ML estimates.

largely disordered La3Al on Al2O3, interfacial oxygen 7 nm⁻² | ML-r²SCAN (remark: a learned potential made the glass; this method failed a lab check) | effective work function: 3.04 eV
GaAg2Ca6(113) surface (Fmmm) | ML-r²SCAN | work function: 2.94 eV
YScO3(100)/HfSe3(001) junction | ML-r2SCAN+rVV10 with HSE06 band edges | valence offset (film less substrate): -1.13 eV
Y2O3/P2O5-doped HfO2 glass (13.2 mol% Y2O3 and 6.6 mol% P2O5) | ML-r2SCAN with HSE06's shift (remark: a learned potential made the glass; this method failed a lab check) | estimated Tauc gap: 5.61 eV
Ru4Cu3O12 (Im-3), v_O⁰, under oxygen-rich conditions | ML-r²SCAN | formation energy: 3.46 eV
Si0.87La0.13OxNy glass (N/(N+O) = 0.4) | ML-r²SCAN (remark: a learned potential made the glass) | estimated gap with tail states: 3.28 eV
Mg3Ba3Cl4F8 (Cmc2_1) | ML-r2SCAN+rVV10 (remark: without LO-TO splitting) | highest zone-center phonon frequency: 518 cm⁻¹
Y5Ru4Pt (P4/mmm) | ML-r2SCAN+rVV10, from the Fermi surface | mean plasma frequency: 5.62 eV
NiP2O6(100) surface (C2/c), from the bulk band edges | ML-HSE | ionization potential: 9.67 eV
pyrochlore Pt2Y2O7, Hf_Y | an ML model of the study of a defect (r2SCAN+rVV10, against HSE06's band edges, with one trapped carrier's self-interaction removed) (remark: further charges may be stable) | defect's formation energy in mid-gap, under the growth that favours it: 0.77 eV
monolayer WS2 on VN(100) | ML-r2SCAN+rVV10 | unrelaxed work of separation: 0.57 J/m²
SrSi6N8(010)/CuInSe2(110) stack | ML-r2SCAN+rVV10 (remark: this method failed a lab check) | work of separation: 1.13 J/m²